Estimates for ideal, clean interfaces

Calculations on I4/mcm V5Si3(110) deposited on R-3m SrNiF6(10-10) with ML-r2SCAN+rVV10 (remark: this method failed a lab check: work of separation) yield a W_sep of 4.01 J/m².
With ML-r2SCAN+rVV10, we obtain for the PtSi(210)–Y(0001) interface (remark: this method has passed no lab check, and failed one on pairs that react) a W_sep of 3.44 J/m².
Calculations on Fm-3m ThGe(100) deposited on P-6m2 TaN(10-10) with ML-r2SCAN+rVV10 yield a W_sep of 1.75 J/m².
Calculations on I4/mcm CuAl2(211) deposited on Fm-3m YH2(111) with ML-r2SCAN+rVV10 yield a W_sep of 1.78 J/m².
With ML-r2SCAN+rVV10, we obtain for P-6m2 MoP(10-10) deposited on Fm-3m SrS(100) (remark: this method failed a lab check: work of separation) a W_sep of 0.68 J/m².
Calculations on Fm-3m Pd(111) on F-43m InP(111)B with ML-r2SCAN+rVV10 (remark: this method failed a lab check: work of separation) yield a W_sep of 3.05 J/m².
With ML-r2SCAN+rVV10, we obtain for P42/mnm IrO2(101) on Pm-3m VIr3(111) a W_sep of 3.81 J/m².
With ML-r2SCAN+rVV10, we obtain for Pnma NiSi(001) deposited on P-3m1 HfTe2(0001) a W_sep of 0.69 J/m².
With ML-r2SCAN+rVV10, we obtain for I4/mmm NbGa3(101) deposited on P2/c MgWO4(010) (remark: this method failed a lab check: work of separation) a W_sep of 0.6 J/m².
With ML-r2SCAN+rVV10, we obtain for P63/mmc MnSb(10-10) on P21/c As2S3(010) (remark: this method failed a lab check: work of separation) a W_sep of 0.85 J/m².
With ML-r2SCAN+rVV10, we obtain for Pm-3m TiIr3(100) on P63/mmc La(0001) a W_sep of 4.16 J/m².
Calculations on Pm-3m HfRu(100) deposited on I4/mmm Sr3Ti2O7(001) with ML-r2SCAN+rVV10 (remark: this method failed a lab check: work of separation) yield a W_sep of 1.46 J/m².
Calculations on I4/mmm NbPd3(101) on Fm-3m ZrO2(111) with ML-r2SCAN+rVV10 (remark: this method failed a lab check: work of separation) yield a W_sep of 1.97 J/m².
With ML-r2SCAN+rVV10, we obtain for Pnma Ir3Si4(100) on Fm-3m PaAs(100) a W_sep of 2.22 J/m².
With ML-r2SCAN+rVV10, we obtain for Fm-3m Ca(111) deposited on Pnma Ca2Ge(011) (remark: this method failed a lab check: work of separation) a W_sep of 0.99 J/m².
Calculations on I4/mcm Hf2Ge(211) deposited on P6/mmm TiB2(10-11) with ML-r2SCAN+rVV10 yield a W_sep of 3.5 J/m².